# Estimates from a network trained on simulations for materials that may not exist

| Crystal | Symmetry | Case | Method | Remark | Result |
|---|---|---|---|---|---|
| CdCu2O3 | Pmmn | - | ML-r²SCAN | - | average lattice thermal conductivity κL at room temperature without isotope scattering (Boltzmann transport equation, r2SCAN) 10 W/(m·K) |
| α-Al (111)/orthorhombic As2SO6 (001) stack | - | - | ML-r2SCAN+rVV10 with HSE06 band edges | this method failed a lab check | n-type SBH 2.0 eV |
| AgIn8MgLa10 | P4/mmm | - | ML-r²SCAN | - | plasma frequency ωp 2.6 eV |
| MnHo4Si5O17 | P21/m | - | ML-r²SCAN | - | electron effective mass m* 0.6 m0 |
| Al3GdO6 | P3m1 | - | ML-HSE06 | - | predicted electronic band gap 6.1 eV |
| monolayer SnO on Ir(111) | - | - | ML-r2SCAN+rVV10 with HSE06 band edges | this method failed a lab check | n-type SBH 1.7 eV |
| Ag2SnTeS2 | Imm2 | O on S's site | ML-DD-RSH-CAM | further charges may be stable | acceptor level (0/-) above Ev 1.2 eV |
| a-Hf24.3Ta5.8Ti2.3O67.6 | - | - | ML-r²SCAN | a learned potential made the glass | total dielectric constant (electronic + ionic) 20 |
| InP/Hg0.4375Cd0.4375Mg0.125S0.6875Se0.125Te0.1875 heterostructure, pseudomorphic on GaSb(001) | - | - | ML-HSE06 + SOC | this method failed a lab check | Ec(Hg0.4375Cd0.4375Mg0.125S0.6875Se0.125Te0.1875) - Ec(InP) -0.4 eV |
| a-Al36.1Zr7.9O28N28 | - | - | ML-r²SCAN | a learned potential made the glass | total dielectric constant (electronic + ionic) 13 |
| In6ScSnO12 | R-3 | - | ML-r²SCAN | - | plasma energy ħω_p (r2SCAN) 2.9 eV |
| OTh2Sr4 | C2/m | (112) slab | ML-r2SCAN+rVV10 | - | surface energy per unit area 0.6 J m-2 |
| RhNbCaC | P4/nmm | - | ML-r²SCAN | - | bulk modulus B 112 GPa |
| CaSc4Sb | P21/m | - | ML-r²SCAN | - | formation energy -0.4 eV/atom |
| HfMg6S8 | Fm-3m | - | ML-r2SCAN+rVV10 | - | formation energy -1.7 eV/atom |
| Cr3Ru2Hf3 | Cmcm | (010) slab | ML-r²SCAN | - | surface energy per unit area 2.2 J m-2 |
| Ag9NiScGe5 | Cmcm | - | ML-r²SCAN | - | plasma frequency ωp 3.9 eV |
| Ir8Ni | I4/mmm | single Ir ↔ Ni site swap, charge: 0 | ML-r²SCAN | - | total energy change on exchanging the positions of two nearby atoms -0.1 eV |
| Ta3CoN | P-1 | - | ML-r²SCAN | - | G-modulus 110 GPa |
| 4H-SiC/a-Hf0.9Si0.1O1.45N0.36 interface | - | - | ML-r2SCAN with hybrid band edges | a learned potential made the glass; this method failed a lab check | ΔEc (barrier for electrons) 0.6 eV |
| ScKBa2O4 | Pnnm | (510) slab | ML-r²SCAN | - | ionization potential (IP) 3.4 eV |
| TiSeS2 | P21/m | fluorine substitutional on sulfur | ML-r2SCAN with HSE06 band edges | further charges may be stable | donor level (+/0) above Ev 0.7 eV |
| SrMoO4 | P21/c | - | ML-r²SCAN | - | electron effective mass m* 6 m0 |
| cubic K2SiF6 (111) on top of tetragonal AgYTe2 (100) | - | - | ML-r2SCAN+rVV10 with HSE06 band edges | - | Ev(K2SiF6) - Ev(AgYTe2) -3.8 eV |